{"formula": "ordered Ba0.5Ca0.5Cd2", "sg": "No. 137", "xc": "ML-r²SCAN", "E_f [eV/atom]": -0.33}
{"formula": "Rb2CuF5", "sg": "No. 123", "xc": "ML-r²SCAN", "effective mass of electrons [m₀]": 2.8}
{"formula": "Ni5Zr3", "sg": "P4/mmm", "xc": "ML-r²SCAN", "E_f [eV/atom]": -0.37}
{"formula": "Ba2FeNi2Ru2", "sg": "No. 64", "xc": "ML-r²SCAN", "modulus of rigidity (G) [GPa]": 19.0}
{"formula": "BaHfZrO5", "sg": "C2/c", "case": "at 300 K", "xc": "ML-r²SCAN", "κL (isotopically pure) [W/m·K]": 2.66}
{"formula": "Cd2Ag2Te3O13", "sg": "No. 2", "xc": "ML-r²SCAN", "hole mass [m₀]": 4.8}
{"formula": "Ni(100)/single-layer MoSi2N4 contact", "xc": "ML-r2SCAN+rVV10 with HSE06 band edges", "remark": "this method failed a lab check", "barrier height ΦBn [eV]": 0.01}
{"formula": "La2SiO5(100) (P21/c) grown on SnSe(100) (Pnma)", "xc": "ML-r2SCAN+rVV10 with HSE06 band edges", "valence band lineup (La2SiO5 measured from SnSe) [eV]": -2.76}
{"formula": "Ta3TiPd3C6", "sg": "No. 38", "xc": "ML-r²SCAN", "unscreened plasma frequency ωp from the r²SCAN functional [eV]": 3.45}
{"formula": "YTaN2", "sg": "No. 123", "case": "neutral V_Y center, Y-rich conditions", "xc": "ML-r²SCAN", "E_f [eV]": 1.93}
{"formula": "Au(110)/single-layer ZrSe3 contact", "xc": "ML-r2SCAN+rVV10", "work of separation without relaxation [J/m^2]": 1.08}
{"formula": "TiN(100) (Fm-3m)/SrMg2As2(0001) (P-3m1) interface", "xc": "ML-r2SCAN+rVV10 with HSE06 band edges", "remark": "this method failed a lab check", "barrier height ΦBn [eV]": 0.62}
{"formula": "amorphous As33Al67", "xc": "ML-r2SCAN+rVV10", "remark": "a learned potential made the glass", "elastic modulus (E) [GPa]": 75}
{"formula": "ZnSbCl7", "sg": "C2/m", "xc": "ML-r2SCAN+rVV10", "E_f [eV/atom]": -1.08}
{"formula": "LaSi3(110)", "sg": "No. 139", "xc": "ML-r²SCAN", "work function [eV]": 3.72}
{"formula": "Rb3Sr2ZnAg3O9", "sg": "No. 13", "xc": "ML-r²SCAN", "optical dielectric constant": 4.44}
{"formula": "KNa7Y7Ag14Br43", "sg": "P21/c", "xc": "ML-G0W0 with spin-orbit coupling", "predicted bandgap [eV]": 4.45}
{"formula": "Sr3Mg2ZnTe2O12", "sg": "P21/c", "xc": "ML-r2SCAN+rVV10", "effective mass of electrons [m₀]": 0.42}
{"formula": "PbH(BO3)F2", "sg": "P63/m", "xc": "ML-r²SCAN", "hole mass [m₀]": 2.82}
{"formula": "amorphous (Nb2O5)0.46(MgO)0.336(ZrO2)0.204", "xc": "ML-r²SCAN", "remark": "a learned potential made the glass", "static dielectric constant": 20.9}
{"formula": "CsBi", "sg": "No. 19", "xc": "ML-HSE06", "optical dielectric constant": 8.1}
{"formula": "Fe9Ni16Hg4Bi", "sg": "No. 123", "xc": "ML-r²SCAN", "modulus of rigidity (G) [GPa]": 44.4}
{"formula": "Al2ZnCdAg2Se6", "sg": "No. 107", "case": "V_Ag center", "xc": "ML-DD-RSH-CAM", "remark": "further charges may be stable", "(+/0) thermodynamic transition level above the valence band edge [eV]": 0.04}
{"formula": "Li2HgSnSe4", "sg": "No. 2", "xc": "ML-HSE06", "optical dielectric constant": 5.81}